Please note that all values here are machine-learned estimates of the indicated method's results, not actual calculations or measurements. Some random noise has been added.

The predicted complex binding energy (positive means attraction) for neutral defects for a vacancy of O next to Br on O's site in wurtzite BeO (P63mc), using ML-estimated HSE06, is -0.5 eV.
For the segregation energy per atom (most stable interface position minus a position inside the semiconductor) of the In-on-Si substitution where Hf meets Si(110) (remark: an idealized interface), ML-estimated r2SCAN yields -1.6 eV.
The relaxed work of separation (impurity left on the energetically preferred surface) for the RuAl(110)/bixbyite-type In2O3(110) stack with an amount of Cl equivalent to 2/3 ML between the layers (remark: this method failed a lab check: a work of adhesion's change between two substrates), according to ML-estimated r2SCAN+rVV10, is about 0.3 J m-2.
In this work, the relaxed work of separation (impurity left on the energetically preferred surface) for Pt(111) on Al2SiO5(101) with 5.3e14 Al atoms per square centimetre trapped beneath the film (remark: this method failed a lab check: a work of adhesion's change between two substrates) at the ML-estimated r2SCAN+rVV10 level is 1.43 J m-2.
For a system consisting of the Tl(0001)-on-TaC(001) interface carrying 6.0e14 atoms/cm² of Cl (remark: this method has passed no lab check, and failed one on pairs that react), the ML-estimated r2SCAN+rVV10 relaxed work of separation (impurity left on the energetically preferred surface) is 0.7 J m-2.
ML-estimated HSE06 | P_O–Cd_Ge in rutile GeO2 | binding energy of the complex (positive means attraction) for neutral pair from neutral constituents | 3.0 eV
Q: What is the ML-estimated r2SCAN best-site segregation energy (interface minus semiconductor interior) for substitutional In at the interface of SiGe(001) with an overlayer of Nb (remark: an idealized interface)? A: -1.16 eV.
In the case of the Ta(110)/ZrN(001) interface after the addition of 9.5 N atoms per square nanometre (remark: not checked against measurements), the relaxed work of separation from ML-estimated r2SCAN is 2.00 J m-2.
For Cu on Ge's site next to interstitial Ag in rutile GeO2 (P42/mnm), the pairing energy (isolated defects minus complex) for neutral pair from neutral constituents expected from ML-estimated HSE06 is 3.45 eV.
The binding energy (positive if they attract) (between neutral defects) for the complex formed by a substitutional Se atom and a substitutional As atom in diamond cubic elemental silicon (Fd3̄m), according to ML-estimated HSE06, is about 0.3 eV.
The ML-estimated r2SCAN number for the solute segregation energy (energy with the dopant at its preferred interface site less that with it in the semiconductor) of Hf5Ge3 (Mn5Si3 type) on Si(111) with Sn on a host lattice site at the interface (remark: an idealized interface) is about -0.3 eV.
Based on ML-estimated r2SCAN, the segregation energy (energy change on moving the dopant from inside the semiconductor to its most stable interface site) for a substitutional Ge atom at the interface of Si(001) with an overlayer of Lu (remark: an idealized interface) is estimated at about 0.3 eV.
For a system consisting of interstitial O next to interstitial Ta in zinc-blende SiGe (F-43m, an ordered alloy), the ML-estimated HSE06 binding energy E_b for neutral pair from neutral constituents (positive if bound) is 0.2 eV.
Entry for the Al3Sc(111)/PtCoO2(01-12) junction incorporating H at 11.6 atoms per nm² (remark: this method has passed no lab check, and failed one on pairs that react): ML-estimated r2SCAN+rVV10 work of separation = about 2.1 J m-2.
The interface segregation energy for one Ni atom in an interstitial position at the interface of Y on Si(111) (remark: an idealized interface), according to ML-estimated r2SCAN, is about -1.62 eV.
The ML-estimated r2SCAN functional places the dopant segregation energy (best interface site relative to the semiconductor interior, negative if the interface is preferred) for Nb at an interstitial site at the YIr/Si(001) interface (remark: an idealized interface) at about -1.7 eV.
Result for Pd(001) in contact with BaO-terminated BaTiO3(001) across an interface containing 2.5 atoms of H per square nanometre (remark: not checked against measurements), ML-estimated r2SCAN level, impurity-modified work of separation: about 0.8 J m-2.
For a system consisting of Tl(0001) deposited over N at a coverage of 0.88 ML on PtCoO2(11-20) (remark: this method has passed no lab check, and failed one on pairs that react), the ML-estimated r2SCAN+rVV10 work of adhesion (energy per area to part the interface into relaxed surfaces, leaving the impurity where the energy is lower) is 0.4 J m-2.
